Learned estimates of DFT results for known or invented materials.

[ML-r2SCAN with HSE06's shift] amorphous Te-Ge-S (35 at.% Ge and 20 at.% S, balance Te) (remark: a learned potential made the glass; this method failed a lab check): estimated E_Tauc = 0.65 eV
[ML-r2SCAN with HSE06's shift] amorphous SiBAlON (16.7 at.% Si, 14.2 at.% B, 9.8 at.% Al, 39.1 at.% O and 20.2 at.% N) (remark: a learned potential made the glass; this method failed a lab check): estimated E_Tauc = 5.43 eV
[ML-r2SCAN with HSE06's shift] amorphous S-Mg-Sb (38 at.% Mg and 17 at.% Sb, balance S) (remark: a learned potential made the glass; this method failed a lab check): estimated E_Tauc = 1.94 eV
[ML-r2SCAN with HSE06's shift] amorphous Te-Si-In (19 at.% Si and 11 at.% In, balance Te) (remark: a learned potential made the glass; this method failed a lab check): estimated E_Tauc = 0.99 eV
[ML-r2SCAN with HSE06's shift] amorphous tungsten tin oxide (W0.72Sn0.28O2.72) (remark: a learned potential made the glass; this method failed a lab check): estimated E_Tauc = 3.99 eV
[ML-r2SCAN with HSE06's shift] amorphous hafnium zirconium barium oxide (Hf0.75Zr0.2Ba0.05O1.95) (remark: a learned potential made the glass; this method failed a lab check): estimated E_Tauc = 5.34 eV
[ML-r2SCAN with HSE06's shift] amorphous Te-As-Se (24 at.% As and 19 at.% Se, balance Te) (remark: a learned potential made the glass; this method failed a lab check): estimated E_Tauc = 0.73 eV
[ML-r2SCAN with HSE06's shift] amorphous HfAlON (34 at.% Hf, 4.6 at.% Al, 34.4 at.% O and 27 at.% N) (remark: a learned potential made the glass; this method failed a lab check): estimated E_Tauc = 3.41 eV
[ML-r2SCAN with HSE06's shift] amorphous Si59Ti26Sr15 oxide (remark: a learned potential made the glass; this method failed a lab check): estimated E_Tauc = 4.63 eV
[ML-r2SCAN with HSE06's shift] amorphous Ta-Al-O (cation ratio Ta:Al = 86:14) (remark: a learned potential made the glass; this method failed a lab check): estimated E_Tauc = 4.72 eV
[ML-r2SCAN with HSE06's shift] amorphous La56Cu34Si10 oxide (remark: a learned potential made the glass; this method failed a lab check): estimated E_Tauc = 4.09 eV
[ML-r2SCAN with HSE06's shift] amorphous W46V24P25Ga5 oxide (remark: a learned potential made the glass; this method failed a lab check): estimated E_Tauc = 3.97 eV